rhombohedral Fe2Co2Ba (R-3m)
functional: ML-r²SCAN
K: 66 GPa

cubic SrFeTa3 (Pm-3m)
functional: ML-r²SCAN
Re ε_r at 633 nm wavelength: 4.0

Cr4AgBi2Se11 (P21)
functional: ML-r²SCAN
DOS spin polarization at E_F: 49 %

monoclinic CrPSe (P21/c)
functional: ML-r²SCAN
bandgap calculated with spin–orbit coupling (SOC): 0.64 eV